crystal & functional & result \\
\hline
yttrium dititanate (100) (Fd-3m) covered by lanthanum oxybromide (001) (P4/nmm) & ML-r2SCAN+rVV10 with HSE06 band edges & hole barrier from LaOBr into Y$_2$Ti$_2$O$_7$ -0.34 eV \\
Ama2 Sr2SnS4(100) on F-43m InSb(100), fit 2 & ML-r2SCAN+rVV10 with HSE06 band edges & hole barrier from Sr$_2$SnS$_4$ into InSb -2.38 eV \\
sodium magnesium fluoride (010) (Pnma) covered by strontium metaantimonate (10-12) (P-31m) & ML-r2SCAN+rVV10 with HSE06 band edges & hole barrier from SrSb$_2$O$_6$ into NaMgF$_3$ 1.59 eV \\
Pnma Ca3AsN(100) on Pnma CaSnO3(100), fit 2 & ML-r2SCAN+rVV10 with HSE06 band edges & hole barrier from Ca$_3$AsN into CaSnO$_3$ 3.89 eV \\